Estimated by a model fitted to DFT

ML-estimated DFT (r2SCAN) gives Sn_i diffusion in cubic Cu2O (Pn-3m) (cuprite, q=0) a migration barrier of 0.54 eV.
surrogate DFT (r2SCAN) predicts that diffusion of magnesium-site titanium via magnesium vacancies in MgO (q=-2) has a migration barrier of 2.44 eV.
ML-estimated DFT (r2SCAN) gives Mn_i diffusion in cubic In2O3 (Ia-3) (bixbyite, q=+1) a migration barrier of 0.81 eV.
surrogate DFT (r2SCAN) predicts that W migration by the vacancy mechanism in Sc2O3 (Ia-3) (bixbyite, on Sc's site, paired with a vacancy of Sc, charge 0) has a migration barrier of 3.17 eV.
estimated hybrid DFT (HSE06) gives Fe_i diffusion in tetragonal TiO2 (I4_1/amd) (anatase, q=+4) a migration barrier of 0.98 eV.
estimated DFT (r2SCAN) gives Mn_i diffusion in hexagonal SiC (P6_3mc) (4H, q=+3) a migration barrier of 2.9 eV.
surrogate DFT (r2SCAN) predicts that Sr migration by the interstitial mechanism in Si3N4 (P63/m) (β-phase, charge +2) has a migration barrier of 0.16 eV.
estimated DFT (r2SCAN) predicts that Br migration by the interstitial mechanism in BAs (F-43m) (zinc-blende, charge -1) has a migration barrier of 1.53 eV.
estimated DFT (r2SCAN) predicts that Sb_i diffusion in cubic C (Fd-3m) (diamond-cubic, q=+3) has a migration barrier of 5.25 eV.
estimated hybrid DFT (HSE06) gives As_i diffusion in ZnSe (q=-1) a migration barrier of 0.73 eV.
ML-DFT (r2SCAN) predicts that Ge_i diffusion in ZnTe (q=-2) has a migration barrier of 0.87 eV.
ML-predicted hybrid DFT (HSE06) predicts that Sn migration by the interstitial mechanism in ZnS (F-43m) (zinc-blende, charge +2) has a migration barrier of 1.07 eV.
ML-DFT (r2SCAN) gives diffusion of silicon-site cadmium via silicon vacancies in orthorhombic TiSi2 (Fddd) (C54) a migration barrier of 1.42 eV.
ML-predicted hybrid DFT (HSE06) gives P migration by the interstitial mechanism in BeO (P63mc) (wurtzite, charge +1) a migration barrier of 1.74 eV.
ML-DFT (r2SCAN) gives Sb_i diffusion in tetragonal HfSiO4 (I4_1/amd) (zircon-type, q=0) a migration barrier of 0.47 eV.
surrogate DFT (r2SCAN) gives Fe migration by the interstitial mechanism in Ge (Fd-3m) (diamond-cubic, charge +2) a migration barrier of 0.43 eV.